Estimated by a model fitted to DFT

formula, theory, remark, work of separation W_sep [J m⁻²]
Y(0001) on ScN(001) (rock salt structure), surrogate r2SCAN+rVV10, this method failed its lab check, 1.72
Im-3m Ta(100) on Fm-3m Li2O(111), surrogate r2SCAN+rVV10, this method failed a lab check: work of separation, 1.05
film of VN (100) (Fm3̄m) on NiB (111) (Cmcm), surrogate r2SCAN+rVV10, -, 1.72
film of Mo (100) (Im3̄m) on YScO₃ (001) (Pnma), surrogate r2SCAN+rVV10, this method failed a lab check: work of separation, 2.47
film of AlInN₂ (100) (Pmc2₁) [wurtzite (11-20)] on AlGaAs₂ (112) (P4̄m2) [zincblende (110)], surrogate r2SCAN+rVV10, -, 1.52
Pm-3m FeNi3(100) on Cmcm YGe3(010), surrogate r2SCAN+rVV10, -, 4.14
P6/mmm YSi2(10-10) on Pmmn Cu3Sn(021), surrogate r2SCAN+rVV10, -, 1.97
film of Pd₂B (010) (Pnnm) on TiO₂ (101) (P4₂/mnm), surrogate r2SCAN+rVV10, this method failed a lab check: work of separation, 1.23
Pm-3m Ti3AlC(110) on Fm-3m Mg2Sn(110), surrogate r2SCAN+rVV10, this method failed a lab check: work of separation, 2.34
film of AlAs (100) (F4̄3m) on LaInO₃ (100) (Pnma), surrogate r2SCAN+rVV10, -, 1.62
film of Re (101̄0) (P6₃/mmc) on Ta₂C (011̄1) (P3̄m1), surrogate r2SCAN+rVV10, -, 5.38
film of YNi₂ (111) (Fd3̄m) on LiTl (111) (Pm3̄m), surrogate r2SCAN+rVV10, -, 2.4
film of TaMoN (001) (P4/nmm) on Nb₃B₂ (110) (P4/mbm), surrogate r2SCAN+rVV10, -, 3.18
Ta (110) on a C (001) (diamond structure) substrate, surrogate r2SCAN+rVV10, this method failed its lab check, 4.45
film of PrCd (111) (Pm3̄m) on MoS₂ (0001) (P6₃/mmc), surrogate r2SCAN+rVV10, this method failed a lab check: work of separation, 1.38
Fm-3m Al(111) on R-3c Cr2O3(01-12), surrogate r2SCAN+rVV10, this method failed a lab check: work of separation, 1.97
film of Ta (100) (Im3̄m) on Mg₂Sn (110) (Fm3̄m), surrogate r2SCAN+rVV10, this method failed a lab check: work of separation, 2.07
film of TaN (101̄0) (P6̄2m) on V₂GaC (0001) (P6₃/mmc), surrogate r2SCAN+rVV10, -, 5.94
Pnnm CuSe2(010) on Fm-3m TiC(100), surrogate r2SCAN+rVV10, -, 0.99
P63/mmc Sr(10-11) on C2/m TaAs2(20-1), surrogate r2SCAN+rVV10, -, 2.24
P6/mmm VB2(10-12) on P42/mnm SnO2(110), surrogate r2SCAN+rVV10, this method failed a lab check: work of separation, 2.67
Fm-3m Pb(100) on P21/m Pt6Si5(001), surrogate r2SCAN+rVV10, -, 1.89
film of TaB (111) (Cmcm) on RbCaF₃ (100) (Pm3̄m), surrogate r2SCAN+rVV10, this method failed a lab check: work of separation, 1.08
film of Co (111) (Fm3̄m) on Hf₂S (0001) (P6₃/mmc), surrogate r2SCAN+rVV10, -, 4.5